At the ML-DFT (r2SCAN) level, the (0 2 1) facet of Ce₃In₈C₄S₂N (Pmmn) shows a workfunction of 3.66 eV.
At the ML-r2SCAN+rVV10 level, CsCe₂AgTe₂S₂ (P4̄3m) shows a bulk modulus K of 40.6 GPa.
At the ML-hybrid DFT (HSE06) level, Sc2W5O2 (I4/mmm) shows an estimated Eg of 0.00 eV.
At the ML-DFT (r2SCAN) level, Ba₂Ag₃Sn (Fmmm) shows a bulk modulus K of 37.2 GPa.
According to an ML model of a dielectric-dependent hybrid with spin–orbit coupling, the KNbO₃/CaTi₀.₅Zr₀.₅O₃ interface, strained to KTaO₃ (001) (remark: this method failed a lab check) has a conduction-band offset (CaZr₀.₅Ti₀.₅O₃ minus KNbO₃) of 1.56 eV.
According to ML-DFT (r2SCAN), Li₂Ti₂Co₃Pt (Fm3̄m) has a ΔHf of -0.31 eV/atom.
According to ML-DFT (r2SCAN), Ba4SrTi3N6 (Im-3m) has a plasma frequency of 1.92 eV.
According to ML-r2SCAN+rVV10, the Sr-ended SrZrO₃(010) (orthorhombic perovskite type)–Pt₃Sn(111) interface (remark: this method failed a lab check) has an ideal work of separation of 1.11 J/m2.
At the ML-r2SCAN+rVV10 level, Y₀.₉₆Si₀.₀₄O₁.₅₂ glass (remark: a learned potential made the glass) shows an elastic modulus (E) of 111 GPa.
At the ML-DFT (r2SCAN) level, the (20-21) surface of Ti3AsN2 (P63/mmc) shows a surface energy γ of 1.46 J/m2.
At the ML-r2SCAN+rVV10 level, the MoSi₂(101) (molybdenum disilicide type)–Ag(001) interface (remark: this method failed a lab check) shows an ideal work of separation of 2.38 J/m2.
According to ML-DD-RSH-CAM, a Mg substitutional on Y (MgY) in YF₃ (Pnma) (remark: further charges may be stable) has an E(0/-) - E_VBM of 3.56 eV.
According to ML-DFT (r2SCAN), an amorphous SiO₂/HfO₂ gate stack with 75% V–25% U oxide dipole layer (remark: a learned potential made the glass; this method failed a lab check; the HfO2 is largely crystalline) has a Vth change of -0.241 V.
According to ML-GW (G₀W₀@r2SCAN), LuNbO4 (C2/m) has an estimated Eg of 5.51 eV.
According to ML-hybrid DFT (HSE06), a P substitutional on O (PO) in Cs₂OsO₅ (Fmm2) (remark: further charges may be stable) has an E(0/-) - E_VBM of 2.66 eV.
According to ML-r2SCAN+rVV10 with HSE06 band edges, the TiC(100) (Fm3̄m)/CaSnO₃(0001) (R3̄) contact (remark: this method failed a lab check) has an electron barrier height of 1.69 eV.